{"compound": "Al₃AsTe₃", "space_group": "Cm", "method": "ML-DFT (r2SCAN)", "r²SCAN energy gap without spin-orbit interaction [eV]": 0.89}
{"compound": "Sn₃B₄O₉", "space_group": "P2₁/c", "method": "ML-DFT (r2SCAN)", "r²SCAN energy gap without spin-orbit interaction [eV]": 3.11}